Surrogate-model predictions

formula, method, remark, result
Fm-3m Ag(111)/I4/mcm Ta2Ni(110), surrogate r2SCAN+rVV10, -, work per unit area to separate the interface into two free surfaces 3.4 J/m^2
Fd-3m LaMg2(110)/Fm-3m ZrO2(110), surrogate r2SCAN+rVV10, this method failed a lab check: work of separation, work per unit area to separate the interface into two free surfaces 2 J/m^2
Im-3m Fe(100)/I4/mmm Ca4Sb2O(001), surrogate r2SCAN+rVV10, this method failed a lab check: work of separation, work per unit area to separate the interface into two free surfaces 1.1 J/m^2
Fm-3m HgPo(100) on P63/mmc Ti2AlC(0001), surrogate r2SCAN+rVV10, -, work per unit area to separate the interface into two free surfaces 3.4 J/m^2
I4/mcm Fe2B(101) on Fm-3m Cu(100), surrogate r2SCAN+rVV10, -, work per unit area to separate the interface into two free surfaces 3.4 J/m^2
Fm-3m TaN(100)/P4/mmm FePt(100), surrogate r2SCAN+rVV10, -, work per unit area to separate the interface into two free surfaces 3.2 J/m^2
P4/mbm YB4(001)/F-43m InP(110), surrogate r2SCAN+rVV10, this method failed a lab check: work of separation, work per unit area to separate the interface into two free surfaces 1.9 J/m^2
Fm-3m Pt(111)/P21/m Nb2Se3(10-1), surrogate r2SCAN+rVV10, -, work per unit area to separate the interface into two free surfaces 1.6 J/m^2
Pm-3m ScAl3(100)/Pm-3m UO3(100), surrogate r2SCAN+rVV10, this method failed a lab check: work of separation, work per unit area to separate the interface into two free surfaces 2.9 J/m^2
P63/mmc Be(0001)/Fm-3m TaN(100), surrogate r2SCAN+rVV10, -, work per unit area to separate the interface into two free surfaces 2.6 J/m^2
Pm-3m ZrRh3(111)/Fd-3m SrPd2(111), surrogate r2SCAN+rVV10, -, work per unit area to separate the interface into two free surfaces 2.9 J/m^2
P63/mmc Ti2GaN(0001)/F-43m AlAs(111)B, surrogate r2SCAN+rVV10, this method failed a lab check: work of separation, work per unit area to separate the interface into two free surfaces 3.6 J/m^2
P4/mmm Sr2Nb5O9(001)/F-43m TiPtGe(100), surrogate r2SCAN+rVV10, this method failed a lab check: work of separation, work per unit area to separate the interface into two free surfaces 2 J/m^2
I41md NbAs(001) on Im-3m V(110), surrogate r2SCAN+rVV10, -, work per unit area to separate the interface into two free surfaces 4.9 J/m^2
Ba(110)/In2O3(0001) (corundum type) interface, surrogate r2SCAN+rVV10, this method failed a lab check: a work of adhesion's change between two substrates, reversible work per unit area to separate the interface into two free surfaces 2.5 J/m^2
Pm-3m TbHg(111)/C2/c ZnSiO3(100), surrogate r2SCAN+rVV10, this method failed a lab check: work of separation, work per unit area to separate the interface into two free surfaces 2.8 J/m^2
P63/mmc NbSe2(0001) on Fd-3m LaNi2(110), surrogate r2SCAN+rVV10, -, work per unit area to separate the interface into two free surfaces 2.1 J/m^2
Pm-3n Mo3Si(110)/Cmcm AgCuS(010), surrogate r2SCAN+rVV10, this method failed a lab check: work of separation, work per unit area to separate the interface into two free surfaces 3.2 J/m^2
Pnma Ir2Si(001)/R-3m KDyS2(0001), surrogate r2SCAN+rVV10, this method failed a lab check: work of separation, work per unit area to separate the interface into two free surfaces 0.5 J/m^2
P63/mmc LiO(10-10)/P2/c InNbO4(110), surrogate r2SCAN+rVV10, -, work per unit area to separate the interface into two free surfaces 0.7 J/m^2
Pm-3m ThTe(110)/P213 ZrOS(110), surrogate r2SCAN+rVV10, this method failed a lab check: work of separation, work per unit area to separate the interface into two free surfaces 1.8 J/m^2
Pm-3m Fe4N(100)/Cmce BaSiN2(010), surrogate r2SCAN+rVV10, this method failed a lab check: work of separation, work per unit area to separate the interface into two free surfaces 0.5 J/m^2
F-43m SiC(110)/Pnma LaLuO3(001), surrogate r2SCAN+rVV10, -, work per unit area to separate the interface into two free surfaces 2.5 J/m^2
Pm-3m ScRh3(111) on R-3m B6O(0001), surrogate r2SCAN+rVV10, this method failed a lab check: work of separation, work per unit area to separate the interface into two free surfaces 4.5 J/m^2